Approximate values: calculated results with some random noise added.

Property: ε(2+/0) − E_v; system: the (Si_Ge + V_Ge) complex in rutile germanium oxide (remark: Si_Ge–v_Ge(+2) can rearrange into a lower defect; the host may rearrange around Si_Ge–v_Ge(0); Si_Ge–v_Ge can rearrange into a lower defect); approximate r²SCAN value: -0.65 eV.
Using approximate HSE06, we find that the association energy for neutral defects (energy cost of separating the pair) for the (Al_Si + B_C) complex in 4H-carborundum (P6₃mc, #186) is 1.1 eV.
We consider a substitutional Si impurity (Ga or In site) at the In₀.₂₅Ga₀.₇₅As/GaAs(001) interface (1.56×10¹⁴ cm⁻²), for which the approximate HSE06 energy difference ΔE (Ga site in the bulk-like region of GaAs minus main interfacial site) is about 0.1 eV.
In the approximate HSE06 description of the In–vacancy pair moving on the Ti sublattice in anatase titania (I4₁/amd, #141, -5 charge state) (remark: The guest and the vacancy have formal charges of one sign, so they may repel, and be kept together only by the definition), the energy barrier for migration along [0 1 0] is about 2.27 eV.
The approximate PBE0 prediction for the ε(+/-) − E_v of C_B in c-boron nitride is 5.65 eV.
Applied to a largely disordered Ca₃Mo/a-Al₂O₃ gate stack (remark: a learned potential made the glass), approximate r²SCAN gives the ideal work of separation with unrelaxed surfaces as 3.42 J/m2.
With exchange and correlation described by approximate r²SCAN, the ΔG_seg at grain boundaries for Al dissolved in Co (hcp) at 800 K is 0.0 eV.
Q: What is the approximate HSE06 (Ansatz, unrelaxed, k points: 2) electron barrier height shift for B for Si in plane 2 (site 1, with 4 Si as neighbours) at a contact of amorphous Ti0.50Si0.50 on Si, sample 14? A: 0.14 eV.
Approximate HSE06 predicts the association energy for neutral defects (energy cost of separating the pair) for the (B_Ge + P_Si) complex in zincblende Si₀.₅Ge₀.₅ (alloy in an ordered configuration) (remark: P_Si(+1) can rearrange into a lower defect) to be 1.32 eV.
The approximate HSE06 prediction for the interfacial segregation energy relative to bulk InP of a substitutional C impurity (As or P site) at the In₀.₅Ga₀.₅As/InP(001) interface (1.43×10¹⁴ cm⁻²) is -0.21 eV.
For C on O's site next to Si on Al's site in α-Al2O3 (R-3c) (remark: C_O–Si_Al(+5) has rearranged away from the named sites; C_O–Si_Al(+5) may not be converged; the host may rearrange around C_O–Si_Al(+5)), the E_c − ε(5+/3+) at the approximate HSE06 level of theory is about 6.20 eV.
Approximate r²SCAN association energy for Cl_C⁰ + Fᵢ⁻ ⇌ (Cl_C–Fᵢ)⁻ (energy cost of separating the pair) for the (Cl_C + Fᵢ) complex in 4H-carborundum (P6₃mc, #186): 0.85 eV.
With exchange and correlation described by approximate r²SCAN, the upper bound on the 3D migration barrier for Fe hopping between interstitial positions in monoclinic zirconium oxide (P2₁/c, #14, +3 charge state, unpaired electrons: 3) (remark: If the spin changes on the way, to 5 unpaired electrons, the barrier in r2SCAN could be as low as 2.87 eV; If the spin changes on the way, to 5 unpaired electrons, the barrier in HSE06 could be as low as 2.59 eV) is about 3.52 eV.
Turning to the S–vacancy pair moving on the Se sublattice in zinc(II) selenide (ZnSe) (+2 charge state), the approximate HSE06 peak energy of the highest guest-atom jump amounts to about 1.2 eV.
What does approximate r2SCAN+rVV10 with HSE06 band edges give for the valence-band edge of Si₃Ge above that of PbSe of tetragonal Si₃Ge(112) [diamond structure (110)] on a cubic PbSe(110) substrate? about 0.25 eV.
